| compound | method | remark | conduction offset (film less substrate) [eV] |
|---|---|---|---|
| film of GeTe (11-20) [R3m] on Ta2O5 (110) [C2/c] | ML-r2SCAN+rVV10 with HSE06 band edges | - | -0.67 |
| film of RbSmO2 (0001) [R-3m] on Ga2O3 (100) [C2/m] | ML-r2SCAN+rVV10 with HSE06 band edges | 4f levels left out | 4.34 |
| film of AlInN2 (100) [Pmc21] [wurtzite (11-20)] on NaScO2 (10-14) [R-3m] | ML-r2SCAN+rVV10 with HSE06 band edges | - | -1.49 |
| film of BaCl2 (001) [Pnma] on InP (110) [F-43m] | ML-r2SCAN+rVV10 with HSE06 band edges | - | 2.19 |
| film of InSe (0001) [R3m] on LiF (100) [Fm-3m] | ML-r2SCAN+rVV10 with HSE06 band edges | - | -5.64 |
| film of MgF2 (101) [P42/mnm] on CrN (100) [Fm-3m], coincidence cell 2 | ML-r2SCAN+rVV10 with HSE06 band edges | - | 2.26 |
| Fd-3m C(110) on Pm-3m KZnF3(110) | ML-r2SCAN+rVV10 with HSE06 band edges | - | 1.27 |
| film of SrTiO3 (110) [Pm-3m] on Ca2SiO4 (110) [Pnma] | ML-r2SCAN+rVV10 with HSE06 band edges | - | -2.31 |
| film of Ge (111) [Fd-3m] on BeO (10-10) [P63mc] | ML-r2SCAN+rVV10 with HSE06 band edges | - | -4.60 |
| film of ZnS (110) [F-43m] on K2O (110) [Fm-3m], coincidence cell 2 | ML-r2SCAN+rVV10 with HSE06 band edges | - | -0.09 |
| film of Ge (110) [Fd-3m] on Ba4Sb2O (001) [I4/mmm] | ML-r2SCAN+rVV10 with HSE06 band edges | - | 0.20 |
| film of CuSbS2 (001) [Pnma] on SiC (110) [F-43m] | ML-r2SCAN+rVV10 with HSE06 band edges | - | 0.18 |